RaBiAgS3 in P21/m by ML-r²SCAN+rVV10 (remark: without LO-TO splitting) => highest zone-center phonon 260 cm-1